These calculated values have been blurred a little, so none is exact.

The approximate HSE06 result for the dopant energy at the interface relative to that in bulk GaAs of the Ge-on-Al or Ge-on-Ga substitutional defect at the interface of Al0.25Ga0.75As on (001) GaAs (areal density 1.56 × 10¹⁴ cm⁻²) is about -0.04 eV.
When S in place of N at the interface of AlN on GaN(0001) (2.85×10¹⁴ per cm²) is treated with approximate HSE06, the dopant energy at the interface relative to that in bulk GaN is 0.0 eV.
Within the approximate r2SCAN approximation, the dopant energy at the interface relative to that in bulk Si0.75Ge0.25 for an interstitial chlorine impurity at the film-substrate interface of Si0.75Ge0.25 on Si(001) (areal density 1.69 × 10¹⁴ cm⁻²) (remark: the alloy is an ordered stand-in) takes the value about 0.06 eV.
When substitutional Sb on Ge or Si sites at the Ge/Si(110) interface (areal density 0.8 × 10¹⁴ cm⁻²) is treated with approximate r2SCAN, the E(impurity at interface) − E(impurity in bulk Ge) is -0.01 eV.
For the GaP/Si(001) heterojunction with Pb replacing an interfacial Si atom (areal density 0.84 × 10¹⁴ cm⁻²), the E(impurity at interface) − E(impurity in bulk Si) at the approximate r2SCAN level of theory is 0.0 eV.
At the approximate r2SCAN level, the dopant energy at the interface relative to that in bulk In0.5Al0.5As for interstitial F at the In0.5Al0.5As/In0.5Ga0.5As(001) interface (areal density 1.44 × 10¹⁴ cm⁻²) is -0.06 eV.
